Estimates for ideal, clean interfaces

Pbcn V2C(010) on P-421m AgYTe2(100) by ML-estimated r²SCAN+rVV10 (remark: this method failed a lab check: work of separation) => work of separation 1.98 J/m²
Ta(110) [Im-3m] grown on ZrRu(100) [Pm-3m] by ML-estimated r²SCAN+rVV10 => work of separation 5.4 J/m²
TiN(100) [Fm-3m] grown on Gd2O3(110) [Ia-3] by ML-estimated r²SCAN+rVV10 (remark: this method failed a lab check: work of separation) => work of separation 1.53 J/m²
Pm-3m MgAu(100) on Pm-3m HfIr3(110) by ML-estimated r²SCAN+rVV10 => work of separation 3.64 J/m²
Cu(111) [Fm-3m] grown on CoF2(100) [P4_2/mnm] by ML-estimated r²SCAN+rVV10 (remark: this method failed a lab check: work of separation) => work of separation 0.71 J/m²
Ce(111) on top of PdSi(011) by ML-estimated r²SCAN+rVV10 (remark: this method has passed no lab check, and failed one on pairs that react) => work of separation 3.17 J/m²
Pm-3m Ni3Si(100) on P21/c LaVO4(001) by ML-estimated r²SCAN+rVV10 (remark: this method failed a lab check: work of separation) => work of separation 1.48 J/m²
P-3m1 ZrTe2(0001) on R3c Ag3AsS3(11-20) by ML-estimated r²SCAN+rVV10 (remark: this method failed a lab check: work of separation) => work of separation 0.35 J/m²
NiAl(110) [Pm-3m] grown on AgIn5Se8(001) [P-42m] by ML-estimated r²SCAN+rVV10 (remark: this method failed a lab check: work of separation) => work of separation 0.69 J/m²
RbSmS2(10-14) [R-3m] grown on SrAgP(10-10) [P6_3/mmc] by ML-estimated r²SCAN+rVV10 => work of separation 0.69 J/m²
TiGe2(111) [Fddd] grown on RbAlF4(100) [P4/mbm] by ML-estimated r²SCAN+rVV10 (remark: this method failed a lab check: work of separation) => work of separation 0.29 J/m²
Fm-3m Ag(111) on Fm-3m ZrO2(110) by ML-estimated r²SCAN+rVV10 (remark: this method failed a lab check: work of separation) => work of separation 0.87 J/m²
F-43m GaP(111)B on P-3m1 Tm2O2S(0001) by ML-estimated r²SCAN+rVV10 => work of separation 0.97 J/m²
Pnma Ir2Si(100) on P63/mmc Hf3Al3C5(0001) by ML-estimated r²SCAN+rVV10 => work of separation 4.5 J/m²
Li(110) [Im-3m] grown on Pb(100) [Fm-3m] by ML-estimated r²SCAN+rVV10 => work of separation 1.19 J/m²
Be(0001) on top of B-terminated Mo2B(001) by ML-estimated r²SCAN+rVV10 (remark: this method has passed no lab check, and failed one on pairs that react) => work of separation 3.74 J/m²
I4/mmm MoSi2(110) on P63/mmc Zr3Al3C5(0001) by ML-estimated r²SCAN+rVV10 => work of separation 2.82 J/m²
IrSi(101) [Pnma] grown on BaHBr(001) [P4/nmm] by ML-estimated r²SCAN+rVV10 (remark: this method failed a lab check: work of separation) => work of separation 0.39 J/m²
Zr2Si(001) [I4/mcm] grown on CaSc2O4(001) [Pnma] by ML-estimated r²SCAN+rVV10 (remark: this method failed a lab check: work of separation) => work of separation 2.04 J/m²
InP(100) [F-43m] grown on BaO2(001) [I4/mmm] by ML-estimated r²SCAN+rVV10 => work of separation 0.5 J/m²
Mo2N(100) [I4_1/amd] grown on CoSn2(110) [I4/mcm] by ML-estimated r²SCAN+rVV10 => work of separation 2.41 J/m²
V(110) on top of VSi2(11−21) by ML-estimated r²SCAN+rVV10 (remark: this method has passed no lab check, and failed one on pairs that react) => work of separation 4.59 J/m²
Tl(0001) on top of LaPO4(010) by ML-estimated r²SCAN+rVV10 (remark: this method failed a lab check: a work of adhesion's change between two substrates) => work of separation 0.39 J/m²
MoSi2(110) [I4/mmm] grown on ZrTe5(010) [Cmcm] by ML-estimated r²SCAN+rVV10 => work of separation 0.9 J/m²
Pnma Pd3B(001) on R-3c LaAlO3(10-14) by ML-estimated r²SCAN+rVV10 (remark: this method failed a lab check: work of separation) => work of separation 1.73 J/m²
LiPb(11-20) [R-3m] grown on TiSe2(0001) [P-3m1] by ML-estimated r²SCAN+rVV10 => work of separation 0.81 J/m²
P63/mmc Tc(10-10) on Fd-3m YRh2(100) by ML-estimated r²SCAN+rVV10 => work of separation 3.76 J/m²
Co2Si(100) [Pnma] grown on RbAlF4(001) [P4/mbm] by ML-estimated r²SCAN+rVV10 (remark: this method failed a lab check: work of separation) => work of separation 0.23 J/m²
Fd-3m HfW2(110) on F-43m CdTe(110) by ML-estimated r²SCAN+rVV10 (remark: this method failed a lab check: work of separation) => work of separation 2.15 J/m²
Cu3Au(111) on top of TaN-terminated Ta2N(10−11) by ML-estimated r²SCAN+rVV10 (remark: this method has passed no lab check, and failed one on pairs that react) => work of separation 2.5 J/m²
Nb3Pt(110) [Pm-3n] grown on CdZnTe2(100) [P-4m2] [zincblende (110)] by ML-estimated r²SCAN+rVV10 (remark: this method failed a lab check: work of separation) => work of separation 2.23 J/m²
Nb(110) on top of Ti-terminated Ti5Si3(10−11) by ML-estimated r²SCAN+rVV10 (remark: this method has passed no lab check, and failed one on pairs that react) => work of separation 4 J/m²